# Machine-learning estimates

ML-r2SCAN+U gives FeNiF<sub>4</sub> [No. 65] a vibrational free energy at 100 K of 49.1 meV per atom.

ML-r2SCAN predicts that MoInAlO<sub>6</sub> [No. 85] has a vibrational free energy at 100 K of 73.7 meV per atom.

ML-r2SCAN+U predicts that Cu<sub>5</sub>Na<sub>3</sub>Rb<sub>2</sub>F<sub>10</sub> [No. 43] has a vibrational free energy at 100 K of 33.1 meV per atom.

ML-r2SCAN predicts that LaZnInS4 [Imma] has a vibrational free energy at 100 K of 27.6 meV per atom.

ML-r2SCAN gives PbFe<sub>2</sub>Ag<sub>6</sub>S<sub>8</sub> [No. 115] a vibrational free energy at 100 K of 21.4 meV per atom.

ML-r2SCAN predicts that La5YO8(NO3)2 [P-1] has a vibrational free energy at 100 K of 68.9 meV per atom.

ML-r2SCAN+rVV10 gives BaZnS2 [Pmmn] a vibrational free energy at 100 K of 25.4 meV per atom.

ML-r2SCAN gives Mg<sub>5</sub>Sr<sub>8</sub>O<sub>10</sub> [No. 8] a vibrational free energy at 100 K of 45.8 meV per atom.